Machine-learning estimates, not calculations

Q: What does surrogate DFT-HSE06 give for Cd_{B}–Y_{B} in hexagonal BN (remark: shallow levels aren't counted)?
A: The transition level above valence band (+2/+1) is 0.23 eV.

Task: estimate the ML-predicted DFT-HSE06 result for a vacancy of Te next to interstitial Ni in zinc-blende CdTe (F-43m).
Answer: binding energy (positive if they attract) (between neutral defects) 0.58 eV

Task: estimate the ML-estimated DFT-HSE06 result for Mo_{Hf}–Ta_{Hf} in m-HfO2 (remark: shallow levels aren't counted).
Answer: transition level below conduction band (-2/-3) 0.03 eV

Q: What does surrogate DFT-r2SCAN give for Au migration by the interstitial mechanism in LaAlO3 (R-3c) (rhombohedral, charge +1)?
A: The migration barrier is 1.15 eV.

Task: estimate the ML-predicted DFT-HSE06 result for Na_{i}–O_{i} in c-In2O3 (remark: shallow levels aren't counted).
Answer: transition level above valence band (+1/-1) 2.01 eV

Task: estimate the ML-predicted DFT-HSE06 result for I on C's site next to Ru on Si's site in 4H-SiC (P63mc) (remark: shallow levels aren't counted).
Answer: transition level above valence band (+1/0) 2.35 eV

Q: What does estimated DFT-HSE06 give for H_{i}–Ni_{i} in alpha-quartz GeO2?
A: The binding energy (positive if they attract) (H_i(+1) + Ni_i(+1) → H_i–Ni_i(+2)) is -0.73 eV.

Q: What does ML-predicted DFT-HSE06 give for Y_{Ce}–H_{i} in fluorite CeO2?
A: The binding energy (positive if they attract) (Y_Ce(0) + H_i(+1) → Y_Ce–H_i(+1)) is 0.38 eV.